Within ML-DFT-r2SCAN, monoclinic Ca2PtZrO6 [P21/c, no. 14] is found to have an estimated minimum direct energy gap of 2.1 eV.
Within ML-r²SCAN+rVV10, Ba2Hf3Se8 [C2/m] is found to have a Debye temperature θ_D from the average phonon frequency of 238 K.
triclinic Mg2RhMo2F15 [P1, no. 1] was studied in ML-r²SCAN+U, where its density equals 4.0 g/cm3.
orthorhombic KAg3I6 [Cmmm, no. 65] was studied in ML-r²SCAN+rVV10, where its resistivity × MFP along the best axis equals 25 ×10⁻¹⁶ Ω m².